Machine-learning estimates, not calculations

With ML-estimated HSE06, we obtain for a single Ge atom replacing Si and one Fe atom in place of a host Si atom side by side in 4H-SiC a binding energy (positive if they attract) (Fe_Si(+1) + Ge_Si(0) → Fe_Si–Ge_Si(+1)) of -0.02 eV. Calculations on the Se-on-N substitution adjacent to Sc substituting for Al in wurtzite AlN with ML-predicted HSE06 (remark: shallow levels aren't counted) yield a distance of the 0/-1 level below the conduction band of 0.03 eV. Calculations on Nb on the Hf sublattice immediately neighbouring substitutional I on the O site in monoclinic HfO2 (P21/c) with ML-estimated HSE06 yield a binding energy of the +6 complex of -0.77 eV. With estimated HSE06, we obtain for a Cu_i interstitial beside a Ga_Al substitution in theta-Al2O3 (C2/m) a binding energy of the pair in charge state +2 of 0 eV.